# Estimates from a network trained on simulations

[ML-r2SCAN+U] Sn3Cu2O8 (#2): net magnetization = 0.000 μB per atom